Surrogate-model predictions

film of Zr<sub>5</sub>Si<sub>3</sub>(10-11) on Pd(111) by ML-estimated r²SCAN+rVV10 -> work of separation W<sub>sep</sub> 4.43 J m-2
film of ZrGe<sub>2</sub>(010) on Si(110) by ML-estimated r²SCAN+rVV10 (remark: this method failed a lab check: work of separation) -> work of separation W<sub>sep</sub> 2.64 J m-2